Sr9Nb10O30 (strontium niobium oxide) (P-1), (001) surface
functional: an ML model of the study of adsorption in HSE06+D4 (starting from r2SCAN's structures)
ΔE_ads(CO) at the HSE06-D4 level: -1.41 eV

Ge2HfP3 (C2/m), (11-3) surface
functional: ML-DFT-r2SCAN
meta-GGA (r2SCAN) adsorption energy for *S: -0.94 eV

NbO8RhScV (C2), (100) surface
functional: ML-RPBE
E_ads(H) from RPBE: -0.92 eV

Sc4TeS5 (I4/m), (121) surface
functional: ML-RPBE
E_ads(O) from RPBE: 0.49 eV

LiAgTcF6 (lithium silver technetium fluoride) (P-31c), (0001) surface
functional: ML-BEEF-vdW, on RPBE's structures
E_ads(H) from BEEF-vdW: 0.54 eV

ReZn5In (Immm), (103) surface
functional: an ML model of the study of adsorption in HSE06+D4 (starting from r2SCAN's structures)
energy of adsorption of oxygen from D4-corrected HSE06: -0.38 eV

YAl2Si (R3m), (0001) surface
functional: ML-BEEF-vdW, on RPBE's structures
E_ads(O) from BEEF-vdW: -1.94 eV

La5Au2Sn3Sb2 (I4/mmm), (001) surface
functional: ML-RPBE
E_ads(H) from RPBE: 0.33 eV

AgCu4MgS8 (Cm), (100) surface
functional: ML-RPBE
E_ads(O) from RPBE: 1.37 eV

BaLu2O4 (barium lutetium oxide) (Pnma), (100) surface
functional: ML-RPBE
DFT-RPBE CO adsorption energy: -0.55 eV

SiGe (F-43m), (100) surface
functional: ML-DFT-r2SCAN
energy of adsorption of HCOO (r²SCAN meta-GGA): -2.38 eV

BiVO4 (bismuth vanadium oxide) (P-1), (1-20) surface
functional: ML-RPBE
E_ads(N) from RPBE: 2.53 eV